Machine-learning estimates, not calculations

| crystal | method | work of interfacial separation [J m⁻²] |
|---|---|---|
| NiB(010)/Sc2C(0001) interface | surrogate r2SCAN+rVV10 | 3.69 |